Surrogate-model predictions for possibly hypothetical materials (not first-principles results):

ML-r²SCAN+rVV10 run on CoRu6W [P63/mmc], (10-13) surface finished: surface formation energy = 3.28 J/m^2
an ML model of the study of adsorption in HSE06 (starting from r²SCAN's structures) run on CuAuIn2 [Amm2], (100) surface finished: DFT-HSE06 adsorption energy of atomic hydrogen = 0.14 eV
ML-r²SCAN run on Pr2CuGa3 [P3m1], (0001) surface finished: surface formation energy = 1.17 J/m^2
an ML model of the study of adsorption in HSE06 (starting from r²SCAN's structures) run on Tc3H4 [Pm-3n, No. 223], (100)-oriented surface finished: DFT-HSE06 adsorption energy of atomic hydrogen = -0.50 eV